Task: estimate the ML-DFT-HSE06 result for ZnAu2GeS4 [P-4, #81].
Answer: predicted band gap 2.41 eV

Task: estimate the ML-DFT-r2SCAN result for the (0001) surface of SrCa3Ta8O24 [P-31m] (from the bulk band edges).
Answer: ionization energy 5.92 eV